{"compound": "SrRhGa6", "space_group": "P4/mmm", "method": "ML-DFT-r2SCAN", "shear modulus μ [GPa]": 33}
{"compound": "Zr2Pb3", "space_group": "Pmmn", "method": "ML-DFT-PBEsol", "shear modulus μ [GPa]": 37}